Estimates from a network trained on simulations (not first-principles results)

We ran an ML model of the study of a defect (r2SCAN, against HSE06's band edges) on a Ni substitutional on Ir (Ni_Ir) in La3IrO6 (R-3, #148) (remark: further charges may be stable) and found that its defect formation energy E_f (E_F at midgap, most favorable chemical potentials) is -1.23 eV.

We ran ML-r2SCAN with HSE06 band edges on interstitial H in ScVO4 (I41/amd) (in the growth that favours it most) (remark: further charges may be stable) and found that its defect formation enthalpy with the Fermi energy at midgap is 0.09 eV.

We ran ML-r2SCAN+rVV10 with HSE06 band edges on Se on Co's site in RbLiCoMnSe3 (C2/c) (in the growth that favours it most) (remark: further charges may be stable) and found that its defect formation enthalpy with the Fermi energy at midgap is 1.53 eV.

When a N substitutional on S (N_S) in tin sesquisulfide (Pnma, #62) (at the allowed chemical potentials that minimize its formation energy) is calculated with ML-r2SCAN+rVV10 with HSE06 band edges (remark: further charges may be stable), the defect formation enthalpy with the Fermi energy at midgap is 2.33 eV.

We ran ML-r2SCAN+rVV10 with HSE06 band edges on a S vacancy (V_S) in Sc2TeS2 (Immm, #71) (at the allowed chemical potentials that minimize its formation energy) (remark: further charges may be stable) and found that its defect formation enthalpy with the Fermi energy at midgap is 1.24 eV.

We ran an ML model of the study of a defect (r2SCAN, against HSE06's band edges, with one trapped carrier's self-interaction removed) on Cu on Al's site in FeAl2Se4 (I-4) (remark: further charges may be stable) and found that its defect formation energy E_f (E_F at midgap, most favorable chemical potentials) is 0.34 eV.

We ran ML-r2SCAN with HSE06 band edges on a Sr substitutional on Ca (Sr_Ca) in Ca3Zn3TeSe5 (P-3m1, #164) (at the allowed chemical potentials that minimize its formation energy) (remark: further charges may be stable) and found that its defect formation enthalpy with the Fermi energy at midgap is 0.04 eV.

When a Te substitutional on Sn (Te_Sn) in TiSn2O4 (P42/mbc, #135) (at the allowed chemical potentials that minimize its formation energy) is calculated with ML-r2SCAN with HSE06 band edges (remark: further charges may be stable), the defect formation enthalpy with the Fermi energy at midgap is 1.53 eV.

When interstitial H in CaV2O6 (C2/m) (in the growth that favours it most) is calculated with ML-r2SCAN with HSE06 band edges (remark: further charges may be stable), the defect formation enthalpy with the Fermi energy at midgap is -0.16 eV.

When a F substitutional on Te (F_Te) in Cs2Te3 (Cmc21, #36) (at the allowed chemical potentials that minimize its formation energy) is calculated with ML-r2SCAN+rVV10 with HSE06 band edges (remark: further charges may be stable), the defect formation enthalpy with the Fermi energy at midgap is 0.99 eV.

When a Mg-on-Sr antisite defect (Mg_Sr) in SrMg(CO3)2 (Pmc21, #26) (at the allowed chemical potentials that minimize its formation energy) is calculated with ML-r2SCAN with HSE06 band edges (remark: further charges may be stable), the defect formation enthalpy with the Fermi energy at midgap is 1.12 eV.

We ran ML-r2SCAN with HSE06 band edges on a Cu substitutional on Sb (Cu_Sb) in Sb2MoO8 (P1, #1) (at the allowed chemical potentials that minimize its formation energy) (remark: further charges may be stable) and found that its defect formation enthalpy with the Fermi energy at midgap is 3.91 eV.

We ran ML-r2SCAN+rVV10 with HSE06 band edges on a Se self-interstitial (Se_i) in PtSeS (P3m1, #156) (at the allowed chemical potentials that minimize its formation energy) (remark: further charges may be stable) and found that its defect formation enthalpy with the Fermi energy at midgap is 2.75 eV.

We ran an ML model of the study of a defect (r2SCAN+rVV10, against HSE06's band edges) on Ga on Ge's site in GeS (Pnma) (remark: further charges may be stable) and found that its defect formation energy E_f (E_F at midgap, most favorable chemical potentials) is 0.91 eV.

When interstitial Pd in AgPdCrO4 (Pnma) (in the growth that favours it most) is calculated with ML-r2SCAN with HSE06 band edges (remark: further charges may be stable), the defect formation enthalpy with the Fermi energy at midgap is 3.67 eV.

We ran ML-r2SCAN with HSE06 band edges on an In self-interstitial (In_i) in RbInO2 (P3121, #152) (at the allowed chemical potentials that minimize its formation energy) (remark: further charges may be stable) and found that its defect formation enthalpy with the Fermi energy at midgap is 0.47 eV.